Hf6Ti9P5N5 (Ibam, #72) was studied in ML-DFT (r2SCAN), where its compressional wave velocity equals 6.27 km s⁻¹.
Sc3Ag2C (Cmmm, #65) was studied in ML-DFT (r2SCAN), where its compressional wave velocity equals 5.01 km s⁻¹.
Pt2Te3 (C2/m, #12) was studied in ML-DFT (r2SCAN), where its compressional wave velocity equals 3.04 km s⁻¹.
Ca2Al2HgPdO8 (C2/c, #15) was studied in ML-DFT (r2SCAN), where its compressional wave velocity equals 5.83 km s⁻¹.
ScFePtAl2 (P4/nmm, #129) was studied in ML-DFT (r2SCAN), where its compressional wave velocity equals 4.76 km s⁻¹.
Mg13Se7S6 (P6_3, #173) was studied in ML-r2SCAN+rVV10, where its compressional wave velocity equals 5.43 km s⁻¹.
Within ML-r2SCAN+rVV10, C21H14N2O2 (P-1, #2) is found to have a compressional wave velocity of 3.80 km s⁻¹.
Within ML-DFT (r2SCAN), NbVFeAl (F-43m, #216) is found to have a compressional wave velocity of 6.90 km s⁻¹.
Ca3Mg2ZnCu2Sn4 (P-3m1, #164) was studied in ML-DFT (r2SCAN), where its compressional wave velocity equals 4.23 km s⁻¹.
Sr2Pt4In3 (Cmce, #64) was studied in ML-DFT (r2SCAN), where its compressional wave velocity equals 3.52 km s⁻¹.
LaBe13 (Fm-3c) was studied in ML-DFT (r2SCAN), where its compressional wave velocity equals 9.23 km s⁻¹.
Within ML-DFT (r2SCAN), VPd2Au4 (C2/m) is found to have a compressional wave velocity of 3.81 km s⁻¹.
Within ML-DFT (r2SCAN), La2ScTiAs6 (P2_1/c, #14) is found to have a compressional wave velocity of 4.71 km s⁻¹.
Within ML-DFT (r2SCAN), YZr2TiN (P-3m1) is found to have a compressional wave velocity of 5.59 km s⁻¹.
Nb6AlIr (Pm-3, #200) was studied in ML-DFT (r2SCAN), where its compressional wave velocity equals 5.86 km s⁻¹.
Tl3Y2PuS6 (C2/m) was studied in ML-r2SCAN+rVV10, where its compressional wave velocity equals 3.58 km s⁻¹.
Within ML-DFT (r2SCAN), NiIrSn4 (P4/mmm, #123) is found to have a compressional wave velocity of 4.15 km s⁻¹.
CuPt2S4 (P2/m, #10) was studied in ML-DFT (r2SCAN), where its compressional wave velocity equals 4.64 km s⁻¹.
Within ML-r2SCAN+rVV10, IrSeBr3F4 (P-1) is found to have a compressional wave velocity of 2.32 km s⁻¹.
GdRu2PdP2 (Cmmm, #65) was studied in ML-DFT (r2SCAN), where its compressional wave velocity equals 5.58 km s⁻¹.
Nb2Ru3Pd3 (Pmmm, #47) was studied in ML-DFT (r2SCAN), where its compressional wave velocity equals 6.13 km s⁻¹.
Within ML-DFT (r2SCAN), NaSr4SiS4 (Pban) is found to have a compressional wave velocity of 5.02 km s⁻¹.
Na2PdP2Se6 (Pnma, #62) was studied in ML-r2SCAN+rVV10, where its compressional wave velocity equals 2.78 km s⁻¹.
Within ML-DFT (r2SCAN), Mn3Al4 (Ia-3d, #230) is found to have a compressional wave velocity of 6.34 km s⁻¹.
Sr2Nb2O5 (P21) was studied in ML-r2SCAN+U, where its compressional wave velocity equals 6.28 km s⁻¹.
FCoPt2 (Pmmn, #59) was studied in ML-DFT (r2SCAN), where its compressional wave velocity equals 3.74 km s⁻¹.
Cs3Al7Ni3 (P6/mmm, #191) was studied in ML-DFT (r2SCAN), where its compressional wave velocity equals 3.83 km s⁻¹.
Within ML-DFT (r2SCAN), CaAg2MgF6 (P2_1/c, #14) is found to have a compressional wave velocity of 4.88 km s⁻¹.
Sc8P3S4 (C2/m, #12) was studied in ML-DFT (r2SCAN), where its compressional wave velocity equals 7.31 km s⁻¹.
Within ML-r2SCAN+U, KCoB4O6F3 (P2_1/c, #14) is found to have a compressional wave velocity of 5.43 km s⁻¹.
SrAg2 (P6/mmm) was studied in ML-DFT (r2SCAN), where its compressional wave velocity equals 3.24 km s⁻¹.
Within ML-r2SCAN+rVV10, C9H5ClN2OS (P-1, #2) is found to have a compressional wave velocity of 3.63 km s⁻¹.